# Neural-network predictions for real and hypothetical materials (not first-principles results)

With ML-r2SCAN+rVV10, we obtain for a cubic niobium-germanium(110)/trigonal praseodymium(III) oxide (0001) stack (remark: this method failed a lab check) a work of interfacial separation of 2.12 J/m^2.

With ML-r2SCAN meta-GGA, we obtain for a-Al0.43La0.3Si0.14Hf0.13Ox (remark: a learned potential made the glass) a zero-frequency dielectric constant of 13.9.

With ML-r2SCAN meta-GGA, we obtain for KTlZrF6 (P-31c) an effective mass (holes) of 1.84 mₑ.

With ML-r2SCAN meta-GGA, we obtain for Ni2GeSe4 (Fd-3m, cubic) a bulk modulus of 83 GPa.